Calculated results with some random noise added

Q: What does approximate HSE06 give for a complex of S in place of one O atom and S on the O site in monoclinic HfO2 [P21/c] (remark: the host may rearrange around S_O–S_O(+8); S_O–S_O(+8) may not be converged; S_O–S_O(+6) may not be converged; the host may rearrange around S_O–S_O(+6); a level of S_O–S_O may be missing)?
A: The +8/+6 charge-state transition energy above the VBM is 0.62 eV.